## Sr3Ac4O9 (Cc)
ML-r2SCAN meta-GGA results
electronic part of the relative permittivity (εel): 4.0

## amorphous Y40As31Al29 oxynitride with 15% N
ML-HSE06 hybrid DFT results
remark: a learned potential made the glass
predicted band gap (tail states included): 4.2 eV

## Ba2YTmSe5 (Cmc21)
ML-r2SCAN meta-GGA results
r2SCAN electronic dielectric constant: 5.9

## Nb5N6 (0001) grown on tetragonal HfO2 (101)
ML-r2SCAN+rVV10 results
remark: this method failed a lab check
interface separation energy: 1.8 J m-2

## melt-quenched amorphous Ta0.5Si0.36Mg0.14O1.457N0.435
ML-r2SCAN meta-GGA results
remark: a learned potential made the glass
predicted band gap (tail states included): 2.7 eV

## Hf3TcNiMo (P-3m1)
ML-r2SCAN+rVV10 results
shear modulus G: 75 GPa

## AuSn (10-11) grown on Ni3B (001)
ML-r2SCAN+rVV10 results
remark: this method failed a lab check
interface separation energy: 3.0 J m-2

## melt-quenched amorphous 41.9SiO2–19.8Al2O3–38.3HfO2 (mol%)
ML-r2SCAN with HSE06's shift results
remark: a learned potential made the glass; this method failed a lab check
predicted Eg (Tauc): 6.0 eV

## Tm8Mg6NiRu (P4/mmm)
ML-r2SCAN meta-GGA results
bulk modulus: 55 GPa

## Na3Mg2NbAlOsO10 (P-1)
ML-HSE06 hybrid DFT results
predicted Eg: 2.4 eV

## RuAl(110) on LiGaO2(010) (β-NaFeO2 structure)
ML-r2SCAN+rVV10 results
remark: this method failed a lab check
work of interfacial separation per unit area: 1.6 J m-2

## R-3m NaHF2(01-12) on Cmc21 Bi2GeO5(110)
ML-r2SCAN+rVV10 with HSE06 band edges results
valence band lineup (film measured from the substrate): -3.6 eV